Estimates for ideal, clean interfaces

cubic PdCu3(100)/cubic MgSe(100) / ML-predicted r2SCAN+rVV10 (remark: this method failed a lab check: work of separation) / interfacial work of separation: 1.2 J/m2
rhombohedral MoB2(10-14)/cubic HfRu(111) / ML-predicted r2SCAN+rVV10 / interfacial work of separation: 4.1 J/m2
tetragonal CuAl2(110)/cubic CdS(111)A / ML-predicted r2SCAN+rVV10 (remark: this method failed a lab check: work of separation) / interfacial work of separation: 1.1 J/m2
Fm-3m TiC(100) on Pmmn CuTe(001) / ML-predicted r2SCAN+rVV10 / interfacial work of separation: 0.5 J/m2
TaN(10-11) [P-6m2]/rhombohedral RbLaO2(10-14) / ML-predicted r2SCAN+rVV10 (remark: this method failed a lab check: work of separation) / interfacial work of separation: 2 J/m2
hexagonal YCu5(0001)/tetragonal FeNi(001) / ML-predicted r2SCAN+rVV10 / interfacial work of separation: 3.3 J/m2
Fm-3m ScS(100) on F-43m AlAs(110) / ML-predicted r2SCAN+rVV10 (remark: this method failed a lab check: work of separation) / interfacial work of separation: 0.6 J/m2
tetragonal CuGaS2(110)/monoclinic LiTa3O8(110) / ML-predicted r2SCAN+rVV10 / interfacial work of separation: 0.5 J/m2
hexagonal Ti5Si3(10-10)/tetragonal WO3(001) / ML-predicted r2SCAN+rVV10 (remark: this method failed a lab check: work of separation) / interfacial work of separation: 2.6 J/m2
orthorhombic HfSi2(021)/hexagonal Hf5Ge3(10-10) / ML-predicted r2SCAN+rVV10 / interfacial work of separation: 3.5 J/m2
cubic LaMg(100)/tetragonal OsAl2(101) / ML-predicted r2SCAN+rVV10 (remark: this method failed a lab check: work of separation) / interfacial work of separation: 2.9 J/m2
Mg(0001) coating on Nb-terminated NbB2(0001) / ML-predicted r2SCAN+rVV10 (remark: this method has passed no lab check, and failed one on pairs that react) / interfacial work of separation: 3 J/m2
cubic Nb3Te(110)/cubic Y2Ti2O7(110) / ML-predicted r2SCAN+rVV10 (remark: this method failed a lab check: work of separation) / interfacial work of separation: 1.7 J/m2
hexagonal Ru(10-11)/tetragonal CuMnAs(100) / ML-predicted r2SCAN+rVV10 / interfacial work of separation: 3.9 J/m2
Al(111) coating on Ta2C(0001) / ML-predicted r2SCAN+rVV10 (remark: this method has passed no lab check, and failed one on pairs that react) / interfacial work of separation: 4 J/m2
tetragonal Nb5Si3(100)/cubic Li(100) / ML-predicted r2SCAN+rVV10 / interfacial work of separation: 2.1 J/m2
Im-3m Li(100) on P63/mmc ZrNi3(10-10) / ML-predicted r2SCAN+rVV10 / interfacial work of separation: 2.2 J/m2
trigonal Sc2C(0001)/triclinic Ca2V2O7(001) / ML-predicted r2SCAN+rVV10 (remark: this method failed a lab check: work of separation) / interfacial work of separation: 2.7 J/m2
hexagonal ZrB2(10-11)/rhombohedral BaTiO3(11-20) / ML-predicted r2SCAN+rVV10 (remark: this method failed a lab check: work of separation) / interfacial work of separation: 1.6 J/m2
cubic InAs(100)/cubic Na3OCl(100) / ML-predicted r2SCAN+rVV10 / interfacial work of separation: 1.4 J/m2
hexagonal Ti(10-11)/tetragonal Ni3P(110) / ML-predicted r2SCAN+rVV10 / interfacial work of separation: 4.3 J/m2
I41/a CaWO4(001) on Pmc21 AlGaN2(010) [wurtzite (10-10)] / ML-predicted r2SCAN+rVV10 / interfacial work of separation: 1.1 J/m2
cubic LaPt2(111)/cubic Ir(110) / ML-predicted r2SCAN+rVV10 / interfacial work of separation: 4.3 J/m2
orthorhombic Pd2B(101)/rhombohedral Ca2PI(10-14) / ML-predicted r2SCAN+rVV10 (remark: this method failed a lab check: work of separation) / interfacial work of separation: 1.3 J/m2
cubic Cs(111)/cubic Ag(110) / ML-predicted r2SCAN+rVV10 / interfacial work of separation: 0.8 J/m2
trigonal SnSe2(0001)/rhombohedral YOF(0001) / ML-predicted r2SCAN+rVV10 / interfacial work of separation: 0.4 J/m2
hexagonal MoTe2(0001)/orthorhombic Cu2ZnSiS4(010) / ML-predicted r2SCAN+rVV10 / interfacial work of separation: 0.4 J/m2
orthorhombic YScO3(001)/cubic Cu3VSe4(110) / ML-predicted r2SCAN+rVV10 / interfacial work of separation: 1 J/m2
Fm-3m YSb(100) on P-3m1 NiTe2(0001) / ML-predicted r2SCAN+rVV10 / interfacial work of separation: 0.6 J/m2
tetragonal PdS(001)/tetragonal LaCuOS(001) / ML-predicted r2SCAN+rVV10 / interfacial work of separation: 1.5 J/m2
Fm-3m HoS(100) on R-3m GeSb2Te4(0001) / ML-predicted r2SCAN+rVV10 (remark: this method failed a lab check: work of separation) / interfacial work of separation: 0.7 J/m2
cubic ScPt3(110)/orthorhombic ScGe2(021) / ML-predicted r2SCAN+rVV10 / interfacial work of separation: 3.8 J/m2